Learned estimates of DFT results for known or invented materials (not first-principles results):

Compound  Functional  Remark  E [GPa]
amorphous Co67Hf22Pt11  ML-DFT-r2SCAN  a learned potential made the glass; the modulus is about 15% above a fully relaxed glass's  141
amorphous Si44K37P19 oxide  ML-r2SCAN+rVV10  a learned potential made the glass  32.8
amorphous H-Zr-N (43 at.% Zr and 12 at.% N, balance H, 1.806 g/cm3)  ML-r2SCAN+rVV10  a learned potential made the glass  106
amorphous Te-Ge-Ag (24 at.% Ge and 15 at.% Ag, balance Te)  ML-r2SCAN+rVV10  a learned potential made the glass  29.2
amorphous H41Ti34P25 oxide  ML-r2SCAN+rVV10  a learned potential made the glass  66
amorphous S-Te-Si (16 at.% Te and 12 at.% Si, balance S)  ML-r2SCAN+rVV10  a learned potential made the glass  12.5
amorphous Te-P-Nb (10 at.% P and 7 at.% Nb, balance Te)  ML-r2SCAN+rVV10  a learned potential made the glass  20.7
amorphous Zr47Nb38Hf15 oxide  ML-r2SCAN+rVV10  a learned potential made the glass  114
amorphous indium tin tungsten lanthanum oxide (In0.59Sn0.21W0.15La0.05O1.83)  ML-r2SCAN+rVV10  a learned potential made the glass  98
amorphous Co73Ti21Y6 oxide  ML-r2SCAN+rVV10  a learned potential made the glass  113
amorphous SiB0.538 (2.442 g/cm3)  ML-r2SCAN+rVV10  a learned potential made the glass  149
amorphous niobium tantalum lutetium oxide (Nb0.4Ta0.34Lu0.26O2.24)  ML-r2SCAN+rVV10  a learned potential made the glass  84
amorphous Hf65Zn20Zr15 oxide  ML-r2SCAN+rVV10  a learned potential made the glass  139
amorphous Sr-Nb-Ba-O (cation ratio Sr:Nb:Ba = 82:11:7)  ML-r2SCAN+rVV10  a learned potential made the glass  52.2
amorphous Zn69Ga31 oxide  ML-r2SCAN+rVV10  a learned potential made the glass  92
amorphous Y23.2Ga14.9La3.3O51.6N7  ML-r2SCAN+rVV10  a learned potential made the glass  105